Crystal & Space group & Theory & Remark & Result \\
\hline
monoclinic Pr₂Ru₃AlGe₄ & Cm & ML-DFT-r2SCAN & - & interconnect figure of merit ρλ 22 ×10⁻¹⁶ Ω m² \\
a-Ti–Nb–O (15.7 at.% Ti, 15.1 at.% Nb and 69.2 at.% O) & - & ML-r2SCAN+rVV10 & a learned potential made the glass & average bond length 1.95 Å \\
orthorhombic AgSc(SeO₃)₂ & Pnma & ML-r2SCAN + spin-orbit coupling & - & r²SCAN bandgap including SOC 3.9 eV \\
monoclinic K₃Mo₂O₆F₃ & P2₁/c & ML-DFT-r2SCAN & - & hole density-of-states effective mass 12 m_e \\
monoclinic AgIn₅Te₈ & C2 & ML-r2SCAN+rVV10 & - & cohesive energy including spin-orbit coupling 2.8 eV per atom \\
tetragonal Cs₄UO₂(PO₄)₂ & P4₂/nmc & ML-DFT-r2SCAN & - & phonon free energy F_ph(600 K) -99 meV atom⁻¹ \\
ScHfCN & P4/nmm & ML-DFT-r2SCAN & - & single-crystal elastic constant C33 466 GPa \\
monoclinic BeFe₂Br₈ & C2/m & ML-r2SCAN+U+rVV10 shifted to the HSE06 gap & - & birefringence at a wavelength of 589 nm 0.3 \\
tetragonal Zr₃MnCoN₃ & I4/mmm & ML-DFT-r2SCAN & - & Young's modulus E 352 GPa \\
BN (0001) [P6₃/mmc]/LaAlO₃ (0001) [R3̄c] interface & - & ML-r2SCAN+rVV10 & - & interfacial dipole energy 0.1 eV \\
triclinic Re₃Se₄Cl & P1̄ & ML-r2SCAN+rVV10 & - & Pugh's ratio B/G 1.6 \\
langasite-type Ba₃Ga₃NbSi₂O₁₄ & - & ML-DFT-r2SCAN & - & electron mass parallel to the c-axis 1.0 m_e \\